Estimates, from a fitted model

Columns: ML-estimated energy of formation [eV/atom]; ML-estimated mean atomic volume [Å³]; ML-estimated highest phonon frequency [cm-1]
AlC2: 0.19, 10.7, 1518
F6Li2Ag: -1.9, 11.2, 585
Cu5 Mo2 O12 Te1: -1.3, 13.2, 937
Co13 F1: -0.14, 11.4, 326
Cl11 I2 In3: -1.0, 31, 341
Cu3 O7 Sr2 Y1: -2.2, 12.5, 598
Sc1 Ta2: -0.04, 20, 242
Fe1 Nd1 Se3: -1.3, 22, 243
Ce7 O12 Sr1: -3.8, 15.7, 501
Cs1 Na1 O1: -1.3, 22, 341
GePd3: -0.49, 14.4, 231
dysprosium(III) hydride (DyH<sub>3</sub>): -0.63, 9.6, 1501
Al3 Ho1 Pb1: -0.33, 21, 320
In1 Ir1: -0.20, 16.5, 167
PH4ClSe4: -0.16, 19.9, 2366
Ba9 N10 Si3: -1.1, 19.8, 932